a-Si23.7Y12.8O57.1N6.3
functional: ML-r²SCAN with HSE06's shift
remark: a learned potential made the glass; this method failed a lab check
predicted optical band gap Eg from the Tauc plot: 5.63 eV

film of CuSe2 on AlGaSb2(110)
functional: ML-r²SCAN with HSE06 band edges
remark: this method failed a lab check
ΦBn: 0.49 eV

NaErS2(0001) on a Cu2ZnGeTe4(100) substrate, lattice match 2
functional: ML-r²SCAN+rVV10
remark: this method failed a lab check
ideal work of separation (W_sep): 0.28 J m⁻²

cubic CSe3 (Ia-3d), (100) surface
functional: ML-r²SCAN+rVV10
work function φ: 5.09 eV

Tb4Si3Se6Br6 (P63/m)
functional: ML-hybrid DFT (HSE06)
remark: 4f levels left out
predicted band gap Eg: 2.25 eV

Ag(001)/ZrC(001) stack
functional: ML-r²SCAN+rVV10
remark: this method failed a lab check
separation work: 1.67 J m⁻²

hexagonal AuZr2C (P63/mmc), (11-22) surface
functional: ML-DFT (r2SCAN)
work function φ: 3.53 eV

Sb(0001)/LaAlO3(10−10) stack
functional: ML-r²SCAN+rVV10 with HSE06 band edges
ΦBn: 2.23 eV